W(110) deposited on NaTaO3(001) | ML-r2SCAN+rVV10 with HSE06 band edges | n-type Schottky barrier 0.2 eV
RuAl(110) deposited on WO3(−101) | ML-r2SCAN+rVV10 with HSE06 band edges | n-type Schottky barrier 0.0 eV
Bi(0001) deposited on YPO4(100) | ML-r2SCAN+rVV10 with HSE06 band edges | n-type Schottky barrier 3.5 eV
Al3Sc(111) on BaO(001) (rock salt structure) | ML-r2SCAN+rVV10 with HSE06 band edges | n-type Schottky barrier 0.4 eV
Rh(001) deposited on Ta2O5(110) | ML-r2SCAN+rVV10 with HSE06 band edges | n-type Schottky barrier 2.0 eV
Mo(110) deposited on BaF2(110) | ML-r2SCAN+rVV10 with HSE06 band edges | n-type Schottky barrier 2.8 eV
Fe(110) deposited on ZrO2-terminated BaZrO3(001) | ML-r2SCAN+rVV10 with HSE06 band edges | n-type Schottky barrier 1.3 eV
Nb(110) deposited on LiYF4(112) | ML-r2SCAN+rVV10 with HSE06 band edges | n-type Schottky barrier 3.5 eV
Pd(001) deposited on LaGaO3(010) | ML-r2SCAN+rVV10 with HSE06 band edges | n-type Schottky barrier 3.4 eV
Tl(0001) deposited on MgF2(100) | ML-r2SCAN+rVV10 with HSE06 band edges | n-type Schottky barrier 1.6 eV
Sr(111) deposited on B2O3(01−11) | ML-r2SCAN+rVV10 with HSE06 band edges | n-type Schottky barrier 1.8 eV
Ga(010) deposited on SrO(110) | ML-r2SCAN+rVV10 with HSE06 band edges | n-type Schottky barrier 1.3 eV
Cr(110) deposited on BaO-terminated BaTiO3(001) | ML-r2SCAN+rVV10 with HSE06 band edges | n-type Schottky barrier 0.4 eV
Co(0001) deposited on SrF2(111) | ML-r2SCAN+rVV10 with HSE06 band edges | n-type Schottky barrier 3.5 eV
In(101) deposited on Sc2Si2O7(111) | ML-r2SCAN+rVV10 with HSE06 band edges | n-type Schottky barrier 1.9 eV
Pb(001) deposited on CaTiO3(001) | ML-r2SCAN+rVV10 with HSE06 band edges | n-type Schottky barrier 0.3 eV
Ni(111) deposited on CaTiO3(001) | ML-r2SCAN+rVV10 with HSE06 band edges | n-type Schottky barrier 0.3 eV
In(101) on ZnTiO3(0001) (ilmenite structure) | ML-r2SCAN+rVV10 with HSE06 band edges | n-type Schottky barrier 1.6 eV
Ni(111) on LaOBr(001) (matlockite structure) | ML-r2SCAN+rVV10 with HSE06 band edges | n-type Schottky barrier 1.4 eV
Tl(0001) deposited on LaInO3(001) | ML-r2SCAN+rVV10 with HSE06 band edges | n-type Schottky barrier 1.5 eV
RuAl(110) on Si3N4(0001) (β-silicon nitride structure) | ML-r2SCAN+rVV10 with HSE06 band edges | n-type Schottky barrier 3.9 eV
Ru(0001) deposited on HfGeO4(001) | ML-r2SCAN+rVV10 with HSE06 band edges | n-type Schottky barrier 2.2 eV
Ni(111) deposited on NaTaO3(001) | ML-r2SCAN+rVV10 with HSE06 band edges | n-type Schottky barrier 0.4 eV
TiN(001) deposited on Ta3N5(011) | ML-r2SCAN+rVV10 with HSE06 band edges | n-type Schottky barrier 0.0 eV